Machine-learned estimates follow: all values approximate what the named method would give, and none is a calculation or measurement. Some random noise has been added.

Note on the Ag(111)/calcium hexaboride-type YB6(111) boundary decorated with C at a dose of 4.6e14 cm^-2 (remark: this method has passed no lab check, and failed one on pairs that react): work of separation (relaxed, with the impurity staying on whichever surface gives the lower energy) with ML-predicted r2SCAN+rVV10 is 1.67 J/m^2.
The ML-predicted r2SCAN meta-GGA result for the relaxed separation work (lower of the values for leaving the impurity on the film or on the substrate) of an overlayer of Zn(0001) on W-ended tungsten carbide-type WC(0001) with Ti at a coverage of 0.78 ML at the buried interface (remark: not checked against measurements) is 2.5 J/m^2.
Within the ML-predicted r2SCAN+rVV10 approximation, the relaxed film-substrate work of separation for an overlayer of Ag(111) on matlockite-type LaOBr(001) with 5.8e14 atoms/cm² of B at the buried interface (remark: this method failed a lab check: a work of adhesion's change between two substrates) takes the value 0.35 J/m^2.
Result for the interface between Mo(110) and C-ended ζ-Fe2N-type W2C(110) containing 1/4 ML of H (remark: this method has passed no lab check, and failed one on pairs that react), ML-predicted r2SCAN+rVV10 level, relaxed work of separation (cost per unit area of detaching the film, with the impurity on the more favourable face): about 3.8 J/m^2.
Our ML-predicted r2SCAN meta-GGA estimate of the relaxed adhesion energy (work per area to split the interface, minimized over which surface keeps the impurity) for ZrO2(-111) (baddeleyite type) coated with Ru(0001), with Al impurities at 1.1e15 cm⁻² at the boundary (remark: not checked against measurements) is 1.70 J/m^2.
When the Ir(111)/ZrO2(-111) (baddeleyite type) interface after the addition of N at 2.3 atoms per nm² (remark: this method failed a lab check: a work of adhesion's change between two substrates) is treated with ML-predicted r2SCAN+rVV10, the relaxed work of adhesion is about 0.98 J/m^2.
With exchange and correlation described by ML-predicted r2SCAN meta-GGA, the relaxed work of separation for Cu(111) on MnP-type NiGe(011) with C at 0.36 monolayer coverage where the two meet (remark: not checked against measurements) is 2.0 J/m^2.
Here the interfacial work of separation (both surfaces relaxed, impurity retained by the one that binds it more strongly) for Cu(111) bonded to Ti-ended 211 MAX-type Ti2SC(0001) with 9.7 O atoms per square nanometre in between (remark: this method has passed no lab check, and failed one on pairs that react) is given by ML-predicted r2SCAN+rVV10 as 1.06 J/m^2.
If ML-predicted r2SCAN+rVV10 is used for the V(110)/V-ended 211 MAX-type V2AlC(0001) interface after the addition of a sheet density of 5.2e14 B atoms per cm² (remark: this method has passed no lab check, and failed one on pairs that react), the resulting work of separation (relaxed, with the impurity staying on whichever surface gives the lower energy) is 5.99 J/m^2.
If you need the relaxed separation work (lower of the values for leaving the impurity on the film or on the substrate) for Ir(111) on Al-ended 312 MAX-type Ti3AlC2(0001) with a sheet density of 5.3e14 C atoms per cm² between them (remark: this method has passed no lab check, and failed one on pairs that react), ML-predicted r2SCAN+rVV10 gives 3.5 J/m^2.
